Output of a DFT surrogate (not first-principles results):

Q: What does ML-r2SCAN give for Rb3U3ZrS8 [R-3m, #166]?
A: The intrinsic resistivity at 300 K is 88 micro-ohm cm.

Task: estimate the ML model of a dielectric-dependent hybrid + SOC result for the junction between BaSnO3 and Sr0.5Ba0.5ZrO3 grown on NaNbO3(001) (remark: this method failed a lab check).
Answer: conduction band discontinuity ΔEc (positive if higher in Ba0.5Sr0.5ZrO3) 1.99 eV

Q: What does ML-r2SCAN give for SrMgTe2 [R-3m, #166]?
A: The κL (avg., isotopically pure, 300 K, r2SCAN-BTE) is 2.31 W/(m·K).

Task: estimate the ML-r²SCAN on a learned potential's paths result for vanadium diffusion via vacancies in V3Ir [Pm-3m, #221] (path: the easiest).
Answer: migration energy barrier 0.93 eV

Q: What does ML-r²SCAN+rVV10 with HSE06 band edges give for SnWO4(010) on CaHBr(001)?
A: The valence band discontinuity ΔEv (positive if higher in SnWO4) is 1.87 eV.

Task: estimate the ML-r²SCAN+U result for Cu2NiO4 [C2/c, #15] (remark: without LO-TO splitting).
Answer: highest Γ-point phonon frequency 677 cm⁻¹

Q: What does ML-r²SCAN+rVV10 give for C3H7NO4 [Pna21, #33]?
A: The estimated VBM–CBM gap is 4.67 eV.

Task: estimate the ML-r²SCAN with HSE06 band edges result for diamond(001) contacted by ScPd2Ga (remark: this method failed a lab check).
Answer: electron injection barrier 4.27 eV

Q: What does ML-RPBE give for the (001) surface of Ni3GeBi [Pnma, #62]?
A: The ΔE_N (RPBE) is 0.93 eV.

Q: What does ML-HSE06 + SOC give for the junction between Al0.5625In0.4375As and AlSb0.9375As0.0625 grown on GaSb(001) (remark: this method failed a lab check)?
A: The conduction band discontinuity ΔEc (positive if higher in AlAs0.0625Sb0.9375) is 0.74 eV.

Task: estimate the ML-r²SCAN+rVV10 result for Si4Ga4CoN4O6 [P1, #1].
Answer: conduction-band effective mass 4.8 m₀

Q: What does ML-r²SCAN+rVV10 give for Rb2UBe6S6O4 [P21/m, #11]?
A: The effective mass (holes) is 2.14 m₀.